Approximate values from a learned model (not calculations):

ML-HSE06 run on C10H12O2S4Si (space group P-1) finished: estimated band gap in the presence of spin-orbit coupling = 3.35 eV
ML-HSE06 run on ordered Ba3Y2Hf1.5Ti1.5Te11O (space group Pmmm) finished: estimated band gap in the presence of spin-orbit coupling = 0.47 eV
ML-HSE06 run on Ag2AsO4Tl (space group I-42m) finished: estimated band gap in the presence of spin-orbit coupling = 2.68 eV
ML-r2SCAN run on BiNiO2 (space group Immm) finished: estimated band gap in the presence of spin-orbit coupling = 0.02 eV
ML-r2SCAN run on SrNi6Pd4Pt5 (space group C2/m) finished: estimated band gap in the presence of spin-orbit coupling = 0.00 eV
ML-r2SCAN run on Pt2Sc (space group Fd-3m) finished: estimated band gap in the presence of spin-orbit coupling = 0.00 eV
ML-HSE06 run on C4H8ClN5 (space group P-1) finished: estimated band gap in the presence of spin-orbit coupling = 4.56 eV
ML-HSE06 run on CaMo2NiO8 (space group I-4m2) finished: estimated band gap in the presence of spin-orbit coupling = 4.67 eV
ML-HSE06 run on Br15CaFr3Sn3Sr2 (space group P2/m) finished: estimated band gap in the presence of spin-orbit coupling = 3.05 eV
ML-r²SCAN+U run on Ag2MgMn2O6 (space group R-3) finished: estimated band gap in the presence of spin-orbit coupling = 1.46 eV
ML-r2SCAN run on Ba4Ge2Sn5 (space group P2/m) finished: estimated band gap in the presence of spin-orbit coupling = 0.00 eV
ML-HSE06 run on AtFeO (space group P-4) finished: estimated band gap in the presence of spin-orbit coupling = 0.93 eV
ML-r²SCAN+rVV10 run on Br4IIn (space group C2/c) finished: estimated band gap in the presence of spin-orbit coupling = 2.01 eV
ML-HSE06 run on Ga2MgS3Se (space group P1) finished: estimated band gap in the presence of spin-orbit coupling = 3.50 eV
ML-r2SCAN run on CuHfPt4 (space group P4/mmm) finished: estimated band gap in the presence of spin-orbit coupling = 0.00 eV
ML-r²SCAN+U+rVV10 run on CuO3Sc (space group P-1) finished: estimated band gap in the presence of spin-orbit coupling = 0.78 eV
ML-r2SCAN run on Ni48Sn4Pd9Pt3 (space group I4mm) finished: estimated band gap in the presence of spin-orbit coupling = 0.00 eV
ML-r2SCAN run on Mg7Zn21CdAu17 (space group C2/m) finished: estimated band gap in the presence of spin-orbit coupling = 0.00 eV
ML-HSE06 run on BiScSnSe3 (space group P21/m) finished: estimated band gap in the presence of spin-orbit coupling = 0.49 eV
ML-r2SCAN run on AuCa4Sb3 (space group P4/mmm) finished: estimated band gap in the presence of spin-orbit coupling = 0.03 eV
ML-HSE06 run on C10H22Br2N2 (space group C2/c) finished: estimated band gap in the presence of spin-orbit coupling = 6.18 eV
ML-GW (G₀W₀@r²SCAN) run on As8BeNa8Zn7 (space group Cm) finished: estimated band gap in the presence of spin-orbit coupling = 1.30 eV
ML-HSE06 run on C20H19NO4Te (space group P1) finished: estimated band gap in the presence of spin-orbit coupling = 3.36 eV
ML-r2SCAN run on K3Li2CuF9 (space group P-3m1) finished: estimated band gap in the presence of spin-orbit coupling = 0.01 eV
ML-HSE06 run on Ba2SrHg2P4 (space group P21) finished: estimated band gap in the presence of spin-orbit coupling = 0.91 eV
ML-HSE06 run on PSe (space group C2) finished: estimated band gap in the presence of spin-orbit coupling = 2.30 eV
ML-r2SCAN run on Hf2Li8Ni (space group C2/m) finished: estimated band gap in the presence of spin-orbit coupling = 0.01 eV
ML-HSE06 run on Ga3O4 (space group P2/m) finished: estimated band gap in the presence of spin-orbit coupling = 3.35 eV
ML-r2SCAN run on GaTiF6 (space group C2/m) finished: estimated band gap in the presence of spin-orbit coupling = 1.04 eV
ML-HSE06 run on CsS2Sb (space group C2/c) finished: estimated band gap in the presence of spin-orbit coupling = 2.59 eV
ML-r²SCAN+rVV10 run on La5Sb2Si2 (space group P-1) finished: estimated band gap in the presence of spin-orbit coupling = 0.00 eV
ML-HSE06 run on Ba4Sb4Zr (space group Pc) finished: estimated band gap in the presence of spin-orbit coupling = 1.21 eV